Estimated by a model fitted to DFT

{"formula": "corundum (Al2O3)", "case": "K on Al's site next to S on O's site", "xc": "ML-estimated HSE06", "remark": "shallow levels aren't counted", "energy of the -1/-2 transition above the valence band top [eV]": 3.06}